ML-r2SCAN+rVV10 predicts that Au$_{2}$O$_{7}$Sn$_{2}$ [#32] has a m$_{h}$* of 3.4 mₑ.